{"compound": "Pnnm RuSb2(110) on F-43m ZnSe(100), fit 2", "method": "ML-r2SCAN+rVV10", "remark": "this method failed a lab check", "work of separation [J/m²]": 0.79}
{"compound": "Bi3MoO6", "space_group": "R-3", "method": "ML-r2SCAN+U+rVV10", "bulk modulus [GPa]": 70}
{"compound": "1L-ZrNCl/Pd(111) interface", "method": "ML-r2SCAN+rVV10 with HSE06 band edges", "remark": "this method failed a lab check", "electron barrier [eV]": 0.27}
{"compound": "bixbyite-type bismuth oxide", "system": "Nb at the Bi position (Nb_{Bi})", "method": "ML-r2SCAN with HSE06 band edges", "remark": "further charges may be stable", "transition level above valence band (+1/0) [eV]": 2.76}